In0.75Ga0.25As0.875P0.125/In0.375Ga0.625As heterojunction, pseudomorphic on InP(001) by ML-HSE06 + SOC (remark: this method failed a lab check) → hole barrier from the first layer into the second -0.04 eV
In0.5625Al0.1875Ga0.25P/Al0.625Ga0.375As0.625Sb0.375 on GaAs(001) by ML-HSE06 + SOC (remark: this method failed a lab check) → hole barrier from the first layer into the second -0.86 eV
Al0.8125Ga0.1875P/AlP heterojunction, pseudomorphic on In0.0625Al0.9375P(001) by ML-HSE06 + SOC (remark: this method failed a lab check) → hole barrier from the first layer into the second 0.12 eV
In0.875Ga0.125As/Al0.625Ga0.375As0.5Sb0.5 heterojunction, pseudomorphic on InP(001) by ML-HSE06 + SOC (remark: this method failed a lab check) → hole barrier from the first layer into the second -0.02 eV
GaAs0.6875P0.3125/In0.8125Al0.1875As heterojunction, pseudomorphic on InP(001) by ML-HSE06 + SOC (remark: this method failed a lab check) → hole barrier from the first layer into the second 0.12 eV
In0.9375Al0.0625As0.9375Sb0.0625/In0.4375Al0.5625Sb heterojunction, pseudomorphic on GaSb(001) by ML-HSE06 + SOC (remark: this method failed a lab check) → hole barrier from the first layer into the second -0.47 eV
MgS/ZnS0.3125Se0.5Te0.1875 heterojunction, pseudomorphic on In0.0625Al0.9375P(001) by ML-HSE06 + SOC (remark: this method failed a lab check) → hole barrier from the first layer into the second -1.96 eV
Zn0.25Cd0.75Te/Cd0.8125Mg0.1875Te on CdTe(001) by ML-HSE06 + SOC (remark: this method failed a lab check) → hole barrier from the first layer into the second 0.16 eV
Zn0.0625Mg0.9375S/MgS heterojunction, pseudomorphic on Si(001) by ML-HSE06 + SOC (remark: this method failed a lab check) → hole barrier from the first layer into the second 0.08 eV
Hg0.125Mg0.875S0.5625Te0.4375/Zn0.875Mg0.125Te heterojunction, pseudomorphic on GaSb(001) by ML-HSE06 + SOC (remark: this method failed a lab check) → hole barrier from the first layer into the second -0.79 eV
Ge/Si0.78125Ge0.15625Sn0.0625 heterojunction, pseudomorphic on Si(001) by ML-HSE06 + SOC (remark: this method failed a lab check) → hole barrier from the first layer into the second 0.64 eV
In0.5Al0.5As/In0.25Ga0.75As0.4375Sb0.5625 heterojunction, pseudomorphic on InP(001) by ML-HSE06 + SOC (remark: this method failed a lab check) → hole barrier from the first layer into the second -0.84 eV
In0.125Ga0.875As0.5625P0.4375/GaAs0.125P0.0625Sb0.8125 heterojunction, pseudomorphic on InP(110) by ML-HSE06 + SOC (remark: this method failed a lab check) → hole barrier from the first layer into the second -0.68 eV
MgS0.1875Se0.8125/In0.3125Al0.6875As0.75P0.25 heterojunction, pseudomorphic on InP(001) by ML-HSE06 + SOC (remark: this method failed a lab check) → hole barrier from the first layer into the second -1.64 eV
GaSb/Al0.4375Ga0.5625As0.25Sb0.75 heterojunction, pseudomorphic on InAs0.6875Sb0.3125(001) by ML-HSE06 + SOC (remark: this method failed a lab check) → hole barrier from the first layer into the second 0.22 eV
Al0.5625Ga0.4375As0.3125Sb0.6875/AlAs0.5Sb0.5 heterojunction, pseudomorphic on AlSb(001) by ML-HSE06 + SOC (remark: this method failed a lab check) → hole barrier from the first layer into the second 0.28 eV
In0.5Al0.3125Ga0.1875P/In0.1875Al0.8125As0.3125P0.375Sb0.3125 heterojunction, pseudomorphic on GaAs(001) by ML-HSE06 + SOC (remark: this method failed a lab check) → hole barrier from the first layer into the second -0.72 eV
Al0.1875Ga0.8125As/In0.9375Ga0.0625P heterojunction, pseudomorphic on GaAs(110) by ML-HSE06 + SOC (remark: this method failed a lab check) → hole barrier from the first layer into the second 0.14 eV
In0.4375Ga0.5625As/In0.125Al0.3125Ga0.5625As0.75P0.25 heterojunction, pseudomorphic on GaAs(001) by ML-HSE06 + SOC (remark: this method failed a lab check) → hole barrier from the first layer into the second 0.41 eV
MgS0.9375Te0.0625/Si0.5Ge0.5 heterojunction, pseudomorphic on Ge(110) by ML-HSE06 + SOC (remark: this method failed a lab check) → hole barrier from the first layer into the second -2.11 eV
In0.25Al0.6875Ga0.0625As0.75P0.25/In0.625Al0.1875Ga0.1875As0.75Sb0.25 heterojunction, pseudomorphic on InP(110) by ML-HSE06 + SOC (remark: this method failed a lab check) → hole barrier from the first layer into the second -0.65 eV
Hg0.5Mg0.5S0.5625Se0.4375/In0.6875Al0.3125Sb heterojunction, pseudomorphic on InP(001) by ML-HSE06 + SOC (remark: this method failed a lab check) → hole barrier from the first layer into the second -1.93 eV
In0.1875Ga0.8125P0.625Sb0.375/ZnSe0.625Te0.375 on Si(001) by ML-HSE06 + SOC (remark: this method failed a lab check) → hole barrier from the first layer into the second 0.66 eV
Si0.0625Ge0.9375/Si0.3125Ge0.6875 on Si0.5Ge0.5(110) by ML-HSE06 + SOC (remark: this method failed a lab check) → hole barrier from the first layer into the second 0.26 eV
In0.125Al0.5Ga0.375As/In0.5625Ga0.4375As0.25P0.75 on GaAs(110) by ML-HSE06 + SOC (remark: this method failed a lab check) → hole barrier from the first layer into the second 0.03 eV
GaAs0.125P0.875/Al0.25Ga0.75As0.5625P0.4375 heterojunction, pseudomorphic on AlAs(001) by ML-HSE06 + SOC (remark: this method failed a lab check) → hole barrier from the first layer into the second 0.04 eV
Si/Al0.4375Ga0.5625As heterojunction, pseudomorphic on GaAs(001) by ML-HSE06 + SOC (remark: this method failed a lab check) → hole barrier from the first layer into the second 0.13 eV
InAs0.5P0.5/In0.375Ga0.625As heterojunction, pseudomorphic on In0.5625Ga0.4375As(001) by ML-HSE06 + SOC (remark: this method failed a lab check) → hole barrier from the first layer into the second -0.18 eV
In0.8125Ga0.1875As0.5P0.5/In0.5625Ga0.4375As heterojunction, pseudomorphic on GaSb(110) by ML-HSE06 + SOC (remark: this method failed a lab check) → hole barrier from the first layer into the second -0.18 eV
AlAs0.3125Sb0.6875/AlAs0.5Sb0.5 heterojunction, pseudomorphic on InP(001) by ML-HSE06 + SOC (remark: this method failed a lab check) → hole barrier from the first layer into the second 0.24 eV
Cd0.4375Mg0.5625S0.9375Se0.0625/In0.5625Al0.125Ga0.3125As on InP(110) by ML-HSE06 + SOC (remark: this method failed a lab check) → hole barrier from the first layer into the second -1.76 eV
In0.125Ga0.875As0.6875P0.3125/AlP0.9375Sb0.0625 heterojunction, pseudomorphic on GaAs(110) by ML-HSE06 + SOC (remark: this method failed a lab check) → hole barrier from the first layer into the second 0.55 eV